Surrogate-model predictions

With ML-estimated r2SCAN+rVV10, we obtain for P-6m2 WC(10-10) on R-3 BiI3(01-12) (remark: this method failed a lab check: work of separation) a work of separation of 0.52 J/m2.